These calculated values have been blurred a little, so none is exact.

Method: approximate r²SCAN+rVV10 with HSE06 band edges; property: conduction band discontinuity ΔEc (positive if higher in InS); structure: InS (010)/CuPN₂ (100); value: -0.89 eV.
For reference, the approximate r²SCAN+rVV10 with HSE06 band edges conduction band discontinuity ΔEc (positive if higher in GaN) for cubic GaN (111)A/ScCl₃ (0001) is about -1.6 eV.
Approximate r²SCAN+rVV10 with HSE06 band edges predicts the conduction band discontinuity ΔEc (positive if higher in AlGaAs₂) for P-4m2 AlGaAs2(001) [zincblende (100)] on P4/nmm AgLaOS(001) to be 0.21 eV.
Applied to BaWO₄ (001)/InGaAs₂ (001) [zincblende (100)], approximate r²SCAN+rVV10 with HSE06 band edges gives the conduction band discontinuity ΔEc (positive if higher in BaWO₄) as about 1.45 eV.
The value we adopt for the approximate r²SCAN+rVV10 with HSE06 band edges conduction band discontinuity ΔEc (positive if higher in MgF₂) of MgF₂ (110)/Nb₂O₅ (100) is about 3.42 eV.
Within the approximate r²SCAN+rVV10 with HSE06 band edges approximation, the conduction band discontinuity ΔEc (positive if higher in As₂O₅) for As₂O₅ (101)/rhombohedral Al₂O₃ (0001) takes the value about -4.9 eV.
Property: conduction band discontinuity ΔEc (positive if higher in PbSe); system: PbSe (111)/hexagonal ZnS (101̄0) [4H polytype]; approximate r²SCAN+rVV10 with HSE06 band edges value: -1.16 eV.
Note that the approximate r²SCAN+rVV10 with HSE06 band edges conduction band discontinuity ΔEc (positive if higher in SnSe) for SnSe (100) (Pnma)/tetragonal HfO₂ (100) is about -2.46 eV.
Entry for C2/m BaBiO3(10-1) on F-43m CdSe(110): approximate r²SCAN+rVV10 with HSE06 band edges conduction band discontinuity ΔEc (positive if higher in BaBiO₃) = about -0.31 eV.
Result for rhombohedral MoS₂ (0001)/AlSb (111)B, approximate r²SCAN+rVV10 with HSE06 band edges level, conduction band discontinuity ΔEc (positive if higher in MoS₂): about -1.4 eV.
In approximate r²SCAN+rVV10 with HSE06 band edges, the conduction band discontinuity ΔEc (positive if higher in InSb) associated with InSb (100)/NaTlO₂ (101̄4) is about -0.11 eV.
Density functional theory with approximate r²SCAN+rVV10 with HSE06 band edges puts the conduction band discontinuity ΔEc (positive if higher in CuRhO₂) for CuRhO₂ (101̄4)/KO (010) at -1.81 eV.
For reference, the approximate r²SCAN+rVV10 with HSE06 band edges conduction band discontinuity ΔEc (positive if higher in Li₂S) for Li₂S (111)/Bi₄O₇ (010) is about 2.82 eV.
